Surrogate-model predictions

When C(i)(+2) in Si3N4 (P63/m) (β-phase) is calculated with surrogate r2SCAN, the diffusion barrier is 1.02 eV.
When the -1 state of vacancy-assisted As on O sites (with V_O) in La2O3 (P-3m1) (hexagonal) is calculated with estimated HSE06, the diffusion barrier is 2.18 eV.